Estimates, from a fitted model

Columns: ML-estimated melting temperature [kelvins]; ML-estimated bulk modulus B [gigapascals]; ML-estimated volume per atom V₀ [Å³/atom]
LaGd3 = 1400 33.5 33.9
orthorhombic Y6InNi2 (Immm) = 1200 56 25.8
Al0.65In0.35P = 1700 80 22.1
SeI4 = 380 9.8 40.2
TmRu4P2 = 2000 210 14.60
Cu12As4Te13 = 800 37.2 23.9
RuOF2 = 950 60 12.12
rhombohedral Ni3Pb2Te2 (R-3m) = 1000 53 20.8